Compound, Space group, Case, Method, Ionization potential (IP) [eV]
C40H32N2O4, P-1, (10-3) surface, ML-r2SCAN meta-GGA, 5.24
Ag3Ge2O3P6 (110), "I-43m, #217", -, ML-r2SCAN+rVV10, 5.26
AgMgS2, I-42d, (110) surface, ML-r2SCAN meta-GGA, 5.91
Ta2Ru3Si2 (0001), "R3m, #160", -, ML-r2SCAN meta-GGA, 4.57
Bi2O2(WO3), "Aem2, #39", (100) surface plane, ML-r2SCAN meta-GGA, 4.15
As2OSeS (011), "P21/c, #14", -, ML-r2SCAN+rVV10, 5.75
Sr3(AsO4)2 (0001), "R-3m, #166", -, ML-r2SCAN+rVV10, 4.88
Ca2CoSbO6 (010), "P21/c, #14", -, ML-r2SCAN meta-GGA, 6.11
Ga2IrO6, P321, (10-11) surface, ML-r2SCAN meta-GGA, 6.77
TiP2Se6 (110), "Fdd2, #43", -, ML-r2SCAN meta-GGA, 5.97
Mg12Zn3NbTe16 (101), "I-42m, #121", -, ML-r2SCAN+rVV10, 4.46
CoTe (10-10), "P63mc, #186", -, ML-r2SCAN meta-GGA, 5.00
Gd2Si4CN6, P21/c, (010) surface, ML-r2SCAN meta-GGA, 3.50
KRb2Na3Ta6O18 (021), "P2, #3", -, ML-r2SCAN meta-GGA, 5.46
RbGeO4 (010), "Pbcn, #60", -, ML-r2SCAN+rVV10, 5.33
Li2NbGe4O11, I4/m, (110) surface, ML-r2SCAN meta-GGA, 4.71